Estimated by a model fitted to DFT

formula	method	remark	result
TaTe4(110) [P4/mcc] grown on Ag2SiO3(001) [P2_12_12_1]	ML-r²SCAN+rVV10	this method failed a lab check: work of separation	work of separation per unit area 0.91 J/m²
Pm-3m YAg(100) on P63/mmc La(0001)	ML-r²SCAN+rVV10	-	work of separation per unit area 2.03 J/m²
Pd4Se(001) [P-42_1c] grown on SrMg2As2(0001) [P-3m1]	ML-r²SCAN+rVV10	this method failed a lab check: work of separation	work of separation per unit area 2.42 J/m²
YRh2(110) [Fd-3m] grown on HfZrO4(102) [P2_1] [ferroelectric hafnia (210)]	ML-r²SCAN+rVV10	this method failed a lab check: work of separation	work of separation per unit area 1.97 J/m²
TaAs(001) [I4_1md] grown on B(01-12) [R-3m]	ML-r²SCAN+rVV10	this method failed a lab check: work of separation	work of separation per unit area 4.38 J/m²
R-3m NaHoS2(10-14) on P4/nmm BaHfN2(001)	ML-r²SCAN+rVV10	-	work of separation per unit area 1.11 J/m²
P6/mmm YCu5(0001) on F-43m BN(111)A	ML-r²SCAN+rVV10	this method failed a lab check: work of separation	work of separation per unit area 2.76 J/m²
Ag(001)/GaPO4(01−12) interface	ML-r²SCAN+rVV10	this method failed a lab check: a work of adhesion's change between two substrates	interface separation energy 0.54 J/m²
Nb(110) [Im-3m] grown on RhTe(10-11) [P6_3/mmc]	ML-r²SCAN+rVV10	-	work of separation per unit area 3.4 J/m²
W2C(101) [Pbcn] grown on RbTmO2(0001) [R-3m]	ML-r²SCAN+rVV10	this method failed a lab check: work of separation	work of separation per unit area 0.56 J/m²
P42/nmc HgI2(001) on F-43m ScPtSb(100)	ML-r²SCAN+rVV10	-	work of separation per unit area 1.17 J/m²
Fm-3m LaH2(110) on P63/mmc V2AlC(0001)	ML-r²SCAN+rVV10	-	work of separation per unit area 1.52 J/m²
ZrW2(100) [Fd-3m] grown on LaZn(110) [Pm-3m]	ML-r²SCAN+rVV10	-	work of separation per unit area 3.35 J/m²
Cs(100) [Im-3m] grown on TaNi3(010) [Pmmn]	ML-r²SCAN+rVV10	-	work of separation per unit area 1.37 J/m²
GaN(0001)B [P6_3mc] grown on ZrO2(111) [Fm-3m]	ML-r²SCAN+rVV10	-	work of separation per unit area 1.99 J/m²
FeCo(110) [Pm-3m] grown on CsPbF3(100) [Pm-3m]	ML-r²SCAN+rVV10	this method failed a lab check: work of separation	work of separation per unit area 0.86 J/m²
NdGa2(10-12) [P6/mmm] grown on Na2Se(111) [Fm-3m]	ML-r²SCAN+rVV10	this method failed a lab check: work of separation	work of separation per unit area 0.76 J/m²
Sc(0001) on V-ended VB2(0001) (aluminium diboride structure)	ML-r²SCAN+rVV10	this method has passed no lab check, and failed one on pairs that react	interface separation energy 3.76 J/m²
Zr(0001) on BaO(110) (rock salt structure)	ML-r²SCAN+rVV10	this method failed a lab check: a work of adhesion's change between two substrates	interface separation energy 2.18 J/m²
P4/mmm TaRu(110) on P4/nmm NaMgAs(001)	ML-r²SCAN+rVV10	this method failed a lab check: work of separation	work of separation per unit area 1.2 J/m²
Te(10-10) [P3_121] grown on AgAlTe2(101) [I-42d]	ML-r²SCAN+rVV10	-	work of separation per unit area 0.33 J/m²
P-3m1 PtS2(0001) on I4/mcm BaTe2(100)	ML-r²SCAN+rVV10	-	work of separation per unit area 0.38 J/m²
YSi2(103) [I4_1/amd] grown on TlBiTe2(0001) [R-3m]	ML-r²SCAN+rVV10	this method failed a lab check: work of separation	work of separation per unit area 0.42 J/m²
Fm-3m ScS(100) on Pm-3m CsPbF3(100)	ML-r²SCAN+rVV10	this method failed a lab check: work of separation	work of separation per unit area 0.54 J/m²